| compound | space group | case | method | remark | result |
|---|---|---|---|---|---|
| Mg3ZnTeSe3 | No. 156 | - | ML-hybrid DFT (HSE06) | - | predicted energy band gap 2.22 eV |
| Ag3Ti gate on a-SiO2 | - | - | ML-DFT (r2SCAN) | a learned potential made the glass | work per unit area to separate the interface without relaxation 0.41 J m-2 |
| Au2HfSn | No. 139 | - | ML-DFT (r2SCAN) | - | shear modulus of elasticity 23.0 GPa |
| RaPdSi | No. 14 | (0 1 0) surface | ML-DFT (r2SCAN) | - | electron work function 2.69 eV |
| Cd/GaP(110) interface | - | - | ML-DFT (r2SCAN) | - | interface energy 0.71 J m-2 |
| Fm-3m Au(111) on P42/ncm AuI(001) | - | - | ML-r2SCAN+rVV10 with HSE06 band edges | this method failed a lab check | Schottky barrier to the conduction band 1.38 eV |
| MnCd3Te4 | No. 121 | (1 0 2) surface | ML-DFT (r2SCAN) | - | VBM depth below vacuum 5.55 eV |
| Cs2Y2Te3Se | P3m1 | - | ML-hybrid DFT (HSE06) | - | predicted energy band gap 1.89 eV |
| PdAl2 | No. 221 | - | ML-PBEsol+SOC | - | electron-phonon resistivity at 300 K 7.0 μΩ cm |
| Ba6CoSb2 | Fm-3m | (111) surface | ML-r2SCAN+rVV10 | - | electron work function 2.29 eV |
| Sr4Zr3TiO12 | No. 107 | (1 1 0) surface | ML-r2SCAN+rVV10 | - | specific surface energy 1.43 J m-2 |
| In5AlW3O18 | C2 | - | ML-hybrid DFT (HSE06) | - | predicted energy band gap 4.03 eV |
| amorphous Te30O70 | - | - | ML-r2SCAN+rVV10 | a learned potential made the glass | formation energy E_f -1.04 eV per atom |
| InGaSe3 | No. 8 | for T = 300 K | ML-r2SCAN+rVV10 | - | phonon thermal conductivity of the isotopically pure crystal 3.7 W/m·K |
| SrSc2S4 | No. 62 | scandium hopping between interstitial positions, ion charge: 2, path: the easiest | ML-r2SCAN+rVV10 on a learned potential's paths | - | migration barrier 1.48 eV |
| ordered Zr0.25Ti0.75O2 | No. 21 | - | ML-hybrid DFT (HSE06) | - | clamped-ion dielectric permittivity ε(∞) 4.87 |
| Cr5Si2 | No. 122 | paired Cr-on-Si and Si-on-Cr antisites, charge: 0 | ML-DFT (r2SCAN) | - | E_f (close antisite pair) 1.66 eV |
| Na2Ba(CN)4 | No. 56 | - | ML-DFT (r2SCAN) | - | hole effective mass mp* 5.2 m_0 |
| Fr2CuO2 | I4/mmm | (001) surface | ML-DFT (r2SCAN) | - | specific surface energy 0.17 J m-2 |
| Bi2InGaO6 | No. 14 | - | ML-DFT (r2SCAN) | - | average electron effective mass 0.88 m_0 |
| single-layer SnSe supported on HfTe2 | - | - | ML-r2SCAN+rVV10 with HSE06 band edges | this method failed a lab check | Schottky barrier to the conduction band 1.44 eV |
| Zr3Al5 | No. 139 | - | ML-DFT (r2SCAN) | - | shear modulus of elasticity 73 GPa |
| Ca3SiO5 | No. 140 | neutral V_O defect, at the O-rich extreme | ML-DFT (r2SCAN) | - | defect formation energy 6.55 eV |
| BaSrHf2Zr2O10 | No. 15 | - | ML-HSE06 with spin-orbit coupling where it matters, over all directions | - | average electron effective mass 0.77 m_0 |
| CaSc2SnN4 | No. 139 | (0 0 1) surface | ML-DFT (r2SCAN) | - | VBM depth below vacuum 3.68 eV |
| In4SnTe7 | No. 31 | - | ML-hybrid DFT (HSE06) | - | predicted energy band gap 1.62 eV |
| a-SiO2/a-HfO2 interface with Ga–Tl oxide interlayer (cation ratio 50:50) | - | - | ML-DFT (r2SCAN) | a learned potential made the glass; this method failed a lab check; the HfO2 is largely crystalline | Vth shift -0.747 V |
| PtSn on c-BN(001) | - | - | ML-r2SCAN with HSE06 band edges | this method failed a lab check | Schottky barrier to the conduction band 3.35 eV |
| ZrCuSi2Ni8Ir | No. 225 | (1 1 1) surface | ML-DFT (r2SCAN) | - | specific surface energy 2.11 J m-2 |
| cubic LaAlO3(110) deposited on PtO2(100), coincidence cell 2 | - | - | ML-r2SCAN+rVV10 with HSE06 band edges | - | barrier height for holes going from LaAlO3 to PtO2 -0.99 eV |
| Ti6Ge5C | No. 3 | - | ML-DFT (PBEsol) | - | incompressibility 147 GPa |
| Nb15As2Au2O36F15 | No. 1 | - | ML-DFT (r2SCAN) | - | average electron effective mass 2.43 m_0 |